Surrogate-model predictions

We ran ML-predicted HSE06 on Ti on Hf's site next to interstitial Be in monoclinic HfO2 and found that its neutral-state association energy is 1.53 eV.